ML-r²SCAN with hybrid band edges predicts that the interface between Si0.8Mg0.2O1.8 and GaN (remark: a learned potential made the glass; this method failed a lab check) has a conduction band offset (insulator relative to the semiconductor) of 3.75 eV.
ML-r²SCAN+rVV10 with HSE06 band edges gives 1L-MoS2 supported on Pt(100) (remark: this method failed a lab check) an n-SBH of 0.91 eV.
ML-r2SCAN meta-GGA predicts that amorphous boron lanthanum zirconium oxide (La/(B+La+Zr) = 0.21, Zr/(B+La+Zr) = 0.19) (remark: a learned potential made the glass) has a dielectric constant κ (static) of 11.9.
ML-r2SCAN meta-GGA gives CaAc2H8 (Immm) an electron effective mass of 0.79 m_e.